Approximate values from a learned model for materials that may not exist (not calculations):

Q: What does ML-r2SCAN+rVV10 give for glassy Si₃₂.₈Hf₄.₄Te₂.₈O₂₀.₄N₃₉.₆ (remark: a learned potential made the glass)?
A: The elastic modulus is 175 GPa.

Q: What does ML-HSE06 give for NaLa₅Se₈ (space group I4̄)?
A: The predicted energy band gap is 2.42 eV.

Task: estimate the ML-DD-RSH-CAM result for substitutional Cs on the Ba site (CsBa) in dibarium stannate (space group I4/mmm) (remark: further charges may be stable).
Answer: trap level Et − Ev (0/-) 1.92 eV

Q: What does ML-r2SCAN+rVV10 give for a film of GdSb(100) on Mg₃Sb₂(101̄1), coincidence cell 2 (remark: this method failed a lab check)?
A: The work of separation per unit area is 0.79 J/m^2.

Task: estimate the ML model of a dielectric-dependent hybrid + SOC result for the BaTi₀.₅Zr₀.₅O₃–Na₀.₅K₀.₅SbO₃ heterointerface, pseudomorphic on SrZrO₃(001) (remark: this method failed a lab check).
Answer: barrier height for holes going from BaZr₀.₅Ti₀.₅O₃ to K₀.₅Na₀.₅SbO₃ 0.20 eV

Q: What does ML-r2SCAN give for Sr2Sc2O5 (space group Pmma) (remark: without LO-TO splitting)?
A: The highest Γ-point phonon frequency is 723 cm-1.

Task: estimate the ML-r2SCAN+rVV10 result for the HfSe₂ monolayer/TiS₂ interface.
Answer: work of adhesion W_adh for rigid separation 0.24 J/m^2

Task: estimate the ML-r2SCAN result for CaSnAl (space group C2/m).
Answer: elastic shear modulus 26.8 GPa

Q: What does ML-r2SCAN+rVV10 give for MgO(001) with a Cu(001) overlayer (remark: this method failed a lab check)?
A: The interface separation energy is 0.79 J/m^2.

Q: What does ML-r2SCAN give for La9NbZn3P2O24 (space group P-4m2)?
A: The static relative permittivity is 22.5.

Task: estimate the ML-HSE06 result for MgNi₄O₆ (space group Cmcm).
Answer: predicted energy band gap 0.00 eV

Task: estimate the ML-r2SCAN result for the (201) surface of Pd₅Sc₄Ge (space group Cmmm).
Answer: WF 3.78 eV